Surrogate-model predictions

Compound	Symmetry	System	Functional	Remark	Result
4H-SiC	P6_3mc	B_C-F_C	estimated DFT-HSE06	-	binding energy E_b (neutral pair from neutral constituents, isolated defects minus complex) 3.26 eV
diamond cubic Si	Fd-3m	S_Si-Na_i	ML-predicted DFT-HSE06	-	binding energy E_b (p-type limit, E_F = E_v, isolated defects minus complex) -0.68 eV
zincblende SiGe	-	S_Ge-Sn_Si, an ordered alloy	ML-estimated DFT-HSE06	shallow levels aren't counted	E(+1/0) - E_VBM 0.61 eV
zinc-blende GaSb	F-43m	Zn on Ga's site next to interstitial K	ML-predicted DFT-HSE06	-	binding energy E_b ((Zn_Ga-K_i)^{0} from Zn_Ga^{-1} + K_i^{+1}, isolated defects minus complex) 0.33 eV
rocksalt MgO	-	V_Mg-V_Mg	ML-estimated DFT-HSE06	-	binding energy E_b ((V_Mg-V_Mg)^{-2} from V_Mg^{-1} + V_Mg^{-1}, isolated defects minus complex) 0.85 eV
α-Al2O3	R-3c	As on Al's site next to C on O's site	ML-DFT-HSE06	-	binding energy E_b (neutral pair from neutral constituents, isolated defects minus complex) 3.61 eV
sphalerite ZnTe	-	Nb_Zn-V_Te	ML-predicted DFT-HSE06	-	binding energy E_b (neutral pair from neutral constituents, isolated defects minus complex) 0.6 eV
alpha-quartz SiO2	P3221	Ge on Si's site next to P on Si's site	ML-DFT-HSE06	shallow levels aren't counted	E(+1/-1) - E_VBM 5.52 eV
wurtzite AlN	P6_3mc	La_Al-N_i	estimated DFT-HSE06	-	binding energy E_b (E_F = E_v + E_g/2, isolated defects minus complex) 0.48 eV
rutile SnO2	P42/mnm	Sr on Sn's site next to interstitial Mn	ML-DFT-HSE06	-	binding energy E_b (p-type limit, E_F = E_v, isolated defects minus complex) 1.29 eV
hexagonal La2O3	P-3m1	Ti on La's site next to Zr on La's site	estimated DFT-HSE06	-	binding energy E_b (E_F = E_v + E_g/2, isolated defects minus complex) 0.28 eV
beta-Si3N4	P63/m	Al on Si's site next to interstitial Cr	ML-estimated DFT-HSE06	shallow levels aren't counted	E(-1/-2) - E_VBM 5.61 eV
bixbyite In2O3	-	Ba_In-Hf_In	ML-DFT-HSE06	shallow levels aren't counted	E(+1/0) - E_VBM 0.51 eV
monoclinic HfO2	-	W_Hf-Mn_i	ML-predicted DFT-HSE06	shallow levels aren't counted	E(+4/+3) - E_VBM 2.04 eV
InGaZnO4	P2/m	Br_O-Cd_In, an ordered alloy	ML-estimated DFT-HSE06	-	binding energy E_b (n-type limit, E_F = E_c, isolated defects minus complex) 0.7 eV
C	Fd-3m	Au_C-V_C	ML-estimated DFT-HSE06	-	binding energy E_b ((Au_C-V_C)^{-3} from Au_C^{-2} + V_C^{-1}, isolated defects minus complex) 6.18 eV
2H-MoS2	P63/mmc	vacancy of S next to interstitial K	ML-predicted DFT-HSE06	shallow levels aren't counted	E(+1/0) - E_VBM 0.37 eV
cuprite Cu2O	-	molybdenum interstitial migration, 1+ charge state	surrogate DFT-HSE06	-	migration barrier 0.65 eV
cubic Y2O3	Ia-3	vacancy of Y next to interstitial Na	ML-predicted DFT-HSE06	shallow levels aren't counted	E(+2/+1) - E_VBM 0.55 eV
monoclinic ZrO2	P2_1/c	Cu_Zr-Ge_Zr	surrogate DFT-HSE06	-	binding energy E_b ((Cu_Zr-Ge_Zr)^{-2} from Cu_Zr^{-2} + Ge_Zr^{0}, isolated defects minus complex) 0.52 eV
zircon-type ZrSiO4	-	C_i-Li_i	ML-DFT-HSE06	-	binding energy E_b ((C_i-Li_i)^{0} from C_i^{-1} + Li_i^{+1}, isolated defects minus complex) 1.12 eV
h-BN	P6_3/mmc	Al_B-K_i	ML-predicted DFT-HSE06	-	binding energy E_b (E_F = E_v + E_g/2, isolated defects minus complex) 0.57 eV
CaF2	Fm-3m	Na on Ca's site next to interstitial Co	ML-predicted DFT-HSE06	shallow levels aren't counted	E(+2/+1) - E_VBM 1.9 eV
beta-Ga2O3	C2/m	F_O-C_i	estimated DFT-HSE06	-	binding energy E_b (E_F = E_v + E_g/2, isolated defects minus complex) -0.61 eV